{"compound": "Sr2ThO4", "space_group": "P42/ncm", "method": "ML-HSE06", "remark": "without LO-TO splitting", "top optical phonon [cm⁻¹]": 637}
{"compound": "amorphous Ge34Te28Zn24W14 oxide", "method": "ML-r²SCAN", "remark": "a learned potential made the glass", "static dielectric constant": 12}
{"compound": "amorphous Ta61W27Te12 oxide", "method": "ML-r2SCAN+rVV10", "remark": "a learned potential made the glass", "density [g/cm³]": 6.6}
{"compound": "Ra2YbRuO6", "space_group": "#225", "method": "ML-r²SCAN", "hole mass [m_e]": 3}
{"compound": "a-Sn0.8B0.2O1.38As0.35/GaN gate stack", "method": "ML-r2SCAN with hybrid band edges", "remark": "a learned potential made the glass; this method failed a lab check", "electron barrier [eV]": 0.6}
{"compound": "ZrAs(100) slab", "space_group": "#109", "method": "ML-RPBE", "adsorption energy of O by RPBE [eV]": -1.7}
{"compound": "Sr3Mg2As2Te2", "space_group": "#166", "method": "ML-r2SCAN+rVV10", "shear modulus [GPa]": 30}
{"compound": "CaTiSi2O7", "space_group": "#5", "method": "ML-r²SCAN", "estimated band gap [eV]": 3.5}
{"compound": "Ni(111) on VB(111) (CrB structure)", "method": "ML-r2SCAN+rVV10", "remark": "this method failed a lab check", "work of separation [J/m²]": 4.9}
{"compound": "La4GeAsTe2", "space_group": "#10", "method": "ML-r²SCAN", "plasma frequency [eV]": 3.1}
{"compound": "TiSnO3", "space_group": "Pnma", "system": "Nb on Ti's site", "method": "ML-DD-RSH-CAM", "remark": "further charges may be stable", "transition level above valence band (+1/0) [eV]": 1.9}
{"compound": "Co3Ga2Sn", "space_group": "P4/nmm", "system": "(001) surface", "method": "ML-r²SCAN", "surface energy [J/m²]": 0.6}
{"compound": "Ba9Si4Ge6Te3As2", "space_group": "#19", "method": "ML-HSE06", "estimated band gap [eV]": 1.6}
{"compound": "AgMgAlSe3", "space_group": "#8", "method": "ML-r²SCAN", "bulk modulus [GPa]": 54}
{"compound": "Mo3B(001) slab", "space_group": "#10", "method": "ML-r²SCAN", "work function [eV]": 4.7}
{"compound": "Ho2Zr14AlSi7Mo7(01-13) slab", "space_group": "#164", "method": "ML-r²SCAN", "work function [eV]": 3.7}
{"compound": "Ba8Ti28Nb7Al3Co7", "space_group": "#12", "method": "ML-r²SCAN", "bulk modulus [GPa]": 49}
{"compound": "crystalline Al3V on top of a-Al2O3", "method": "ML-r²SCAN", "remark": "a learned potential made the glass", "unrelaxed work of separation [J/m²]": 1.5}
{"compound": "HfCoPt6", "space_group": "Fm-3m", "method": "ML-r2SCAN, quasi-harmonic to first order", "mean linear thermal expansion at 300 K by r2SCAN [10⁻⁶/K]": 9}
{"compound": "junction between GaP0.6875Sb0.3125 and Si0.75Ge0.25, coherently strained to (110)-oriented Si", "method": "ML-HSE06 + SOC", "remark": "this method failed a lab check", "hole barrier from the first layer into the second [eV]": 0.4}
{"compound": "Ir with O in solid solution (450 K)", "method": "ML-r²SCAN", "free energy of segregation to grain boundaries [eV]": -1.4}
{"compound": "AgTa3Te6", "space_group": "#150", "method": "ML-r2SCAN+rVV10", "shear modulus [GPa]": 23}
{"compound": "Mn2Ga6P", "space_group": "#123", "method": "ML-r²SCAN", "shear modulus [GPa]": 40}
{"compound": "BaPd5Bi2", "space_group": "#71", "method": "ML-r2SCAN, quasi-harmonic to first order", "mean linear thermal expansion at 300 K by r2SCAN [10⁻⁶/K]": 16}
{"compound": "LiSm2FeO6", "space_group": "#14", "method": "ML-r2SCAN+U", "bulk modulus [GPa]": 139}
{"compound": "TaC", "space_group": "P-6m2", "method": "ML-r²SCAN", "mean linear thermal expansion at 300 K [ppm/K]": 5}
{"compound": "BaPtO3", "space_group": "#194", "system": "Ba vacancy diffusion, ion charge: 3, path: the easiest", "method": "ML-HSE06 on a learned potential's paths", "migration barrier [eV]": 2.4}
{"compound": "ZnMnS2", "space_group": "#166", "method": "ML-HSE06", "electronic permittivity": 7.5}
{"compound": "monolayer BiOCl on Mo(111)", "method": "ML-r2SCAN+rVV10", "unrelaxed work of separation [J/m²]": 0.8}
{"compound": "AgInGeSe3(310) slab", "space_group": "#20", "method": "ML-r2SCAN+rVV10", "ionization potential [eV]": 5.5}
{"compound": "ScZn5Mo6(101) slab", "space_group": "#71", "method": "ML-r2SCAN+rVV10", "work function [eV]": 4.1}
{"compound": "Ta5Si2N8", "space_group": "P-6m2", "method": "ML-r²SCAN", "estimated band gap [eV]": 0.0}